compound & symmetry & functional & static permittivity \\
\hline
rhombohedral Sr6AlCr(BO3)6 & R-3 & ML-r2SCAN+U and HSE06 & 9 \\
BeGaSiO4(OH) & P21/c & ML-DFT (r2SCAN) & 8 \\
cubic Ac2CoMnO6 & Fm-3m & ML-r2SCAN+U and HSE06 & 26 \\
monoclinic CsTcO4 (cesium pertechnetate) & P21/c & ML-PBE0 & 5.5 \\